Estimated by a model fitted to DFT

When a film of tetragonal MnGa(001) on β-Ta$_2$N(11-2-1) is calculated with surrogate r2SCAN+rVV10, the work of separation is 4.01 J/m².

When Fm-3m Pb(100) on P63/mmc PdTe(10-10) is calculated with surrogate r2SCAN+rVV10, the work of separation is 0.88 J/m².

We ran surrogate r2SCAN+rVV10 on a film of C15 HfMo$_2$(111) on hexagonal Tb(0001) and found that its work of separation is 3.85 J/m².

We ran surrogate r2SCAN+rVV10 on Pnma YCuS2(001) on P-3m1 AgScSe2(0001) and found that its work of separation is 0.79 J/m².

When a film of fcc Au(111) on orthorhombic ZrTe$_5$(010) is calculated with surrogate r2SCAN+rVV10, the work of separation is 0.7 J/m².

When P63/mmc Tm(10-11) on I-42m V3S(110) is calculated with surrogate r2SCAN+rVV10, the work of separation is 2.91 J/m².

We ran surrogate r2SCAN+rVV10 on Im-3m Ta(110) on Pnma BaCu2Se2(101) (remark: this method failed a lab check: work of separation) and found that its work of separation is 2.64 J/m².

When a film of tetragonal NbP(101) on orthorhombic CoGe$_2$(110) is calculated with surrogate r2SCAN+rVV10, the work of separation is 3.15 J/m².

We ran surrogate r2SCAN+rVV10 on a film of cubic ZrMo$_2$(100) on trigonal PtSe$_2$(0001) and found that its work of separation is 2.79 J/m².

We ran surrogate r2SCAN+rVV10 on Pm-3m LaPb3(111) on P63/mmc GaS(0001) (remark: this method failed a lab check: work of separation) and found that its work of separation is 0.4 J/m².

We ran surrogate r2SCAN+rVV10 on a film of D03 Fe$_3$Al(111) on orthorhombic YSi(111) and found that its work of separation is 2.76 J/m².

We ran surrogate r2SCAN+rVV10 on a film of tetragonal BPO$_4$(100) on monoclinic Sc$_2$Si$_2$O$_7$(010) and found that its work of separation is 0.68 J/m².

We ran surrogate r2SCAN+rVV10 on a film of C15 NdMg$_2$(111) on bcc Mo(111) and found that its work of separation is 3.3 J/m².

We ran surrogate r2SCAN+rVV10 on P6/mmm MgB2(0001) on P-31c Ti3O(10-11) and found that its work of separation is 7.28 J/m².

When a film of L12 HfIr$_3$(111) on fcc Al(110) is calculated with surrogate r2SCAN+rVV10, the work of separation is 4.03 J/m².

We ran surrogate r2SCAN+rVV10 on a film of orthorhombic Cu$_2$GeTe$_3$(010) on tetragonal HfO$_2$(100) (remark: this method failed a lab check: work of separation) and found that its work of separation is 0.45 J/m².